Neural-network predictions for real and hypothetical materials (not simulated directly)

lithium calcium gallium nitride (LiCaGaN2) (C2/m); ML-r²SCAN; electron effective mass: 0.30 m₀
LaInO3/YSc0.25In0.75O3 heterostructure on a (001) Ba0.5Pb0.5TiO3 substrate; an ML model of a dielectric-dependent hybrid + SOC (remark: this method failed a lab check); band offset CBM(YSc0.25In0.75O3) − CBM(LaInO3): 0.35 eV
barium gallium tin oxide (BaGa2Sn2O8) (P2_1/c), (110) surface plane; ML-r²SCAN; ionization potential: 6.39 eV
β-Al0.75In0.5Ga0.75O3/β-Ga2O3 heterostructure on a (−201) β-Al0.5In0.5GaO3 substrate; an ML model of a dielectric-dependent hybrid + SOC (remark: this method failed a lab check); band offset CBM(β-Ga2O3) − CBM(β-Al0.75In0.5Ga0.75O3): -0.38 eV
silver aluminum telluride (AgAl5Te8) (F-43m); ML-r²SCAN; static ε_r: 13.6
N2H8TeCl6 (Fm-3m); ML-r2SCAN+rVV10; hole effective mass m_p*: 1.78 m₀
RaGeSiO5 (Pna2_1), carriers: electrons; ML-HSE06 with spin-orbit coupling where it matters, over all directions; electron effective mass: 0.43 m₀
lutetium neptunium oxide (LuNpO4) (P4_2/mmc); ML-HSE06; estimated E_g: 2.33 eV
palladium nickel oxide (Pd2Ni2O7) (Fd-3m), neutral oxygen vacancy defect, O-rich; ML-r²SCAN; formation energy: 0.57 eV
samarium titanium nitride (SmTi2N2) (Immm), (100) surface plane; ML-r²SCAN; electron work function: 3.02 eV
HfNiPtAl intermetallic (F-43m); ML-r²SCAN; plasma energy: 4.81 eV
amorphous Zn65Ge20Al10Si5 oxide; ML-r2SCAN+rVV10 (remark: a learned potential made the glass); Young modulus: 89 GPa
CdAg2GeTe3S (Cm), (221) surface plane; ML-r2SCAN+rVV10; surface energy: 0.42 J m-2
calcium manganese zinc phosphide (CaMnZnP2) (P3m1), phosphorus vacancy defect; ML-r2SCAN with HSE06 band edges (remark: further charges may be stable); transition level ε(0/+) measured from the VBM: 0.93 eV
barium aluminum sulfide (Imma), (001) surface plane, from the bulk band edges; ML-HSE06; ionization potential: 5.11 eV
amorphous Ti-C (7 at.% C, balance Ti, 2.349 g/cm3); ML-r2SCAN+rVV10 (remark: a learned potential made the glass); Young modulus: 107 GPa